AlSb (001)/Pd2Si interface by ML-r2SCAN => interface energy 0.48 J/m²